ML-r²SCAN+rVV10 with HSE06 band edges predicts that hexagonal AlN(10-10) grown on orthorhombic Ca2Ge(100) has a VBO (AlN relative to Ca2Ge) of -3.3 eV. ML-r²SCAN+rVV10 with HSE06 band edges gives cubic HoN(100) grown on cubic Si(111), lattice match 2 (remark: 4f levels left out) a VBO (HoN relative to Si) of -0.4 eV. ML-r²SCAN+rVV10 with HSE06 band edges predicts that tetragonal CdSiAs2(101) grown on cubic Cs2SnCl6(110) has a VBO (CdSiAs2 relative to Cs2SnCl6) of 3.2 eV. ML-r²SCAN+rVV10 with HSE06 band edges predicts that tetragonal Ba2OTe(001) grown on tetragonal BaHI(001), lattice match 2 has a VBO (Ba2OTe relative to BaHI) of 1.7 eV. ML-r²SCAN+rVV10 with HSE06 band edges gives hexagonal BeO(0001)A grown on tetragonal Sr4P2O(101), lattice match 2 a VBO (BeO relative to Sr4P2O) of -4.1 eV. ML-r²SCAN+rVV10 with HSE06 band edges predicts that orthorhombic ZrGeTe4(010) grown on cubic Ge(111) has a VBO (ZrGeTe4 relative to Ge) of -0.2 eV. ML-r²SCAN+rVV10 with HSE06 band edges predicts that InSe(0001) [P-6m2] grown on monoclinic MgWO4(010) has a VBO (InSe relative to MgWO4) of 2.2 eV. ML-r²SCAN+rVV10 with HSE06 band edges gives cubic Mg2Sn(110) grown on tetragonal Ca4Sb2O(001) a VBO (Mg2Sn relative to Ca4Sb2O) of 1.0 eV. ML-r²SCAN+rVV10 with HSE06 band edges predicts that orthorhombic YCuS2(100) grown on tetragonal SnO(001) has a VBO (YCuS2 relative to SnO) of -1.4 eV. ML-r²SCAN+rVV10 with HSE06 band edges predicts that cubic RbHgF3(110) grown on monoclinic SrNb2O6(010) has a VBO (RbHgF3 relative to SrNb2O6) of 0.3 eV. ML-r²SCAN+rVV10 with HSE06 band edges gives trigonal ZrS2(0001) grown on tetragonal SnO2(110) a VBO (ZrS2 relative to SnO2) of 2.1 eV. ML-r²SCAN+rVV10 with HSE06 band edges predicts that cubic PbS(100) grown on cubic SnF3(100) has a VBO (PbS relative to SnF3) of 2.9 eV.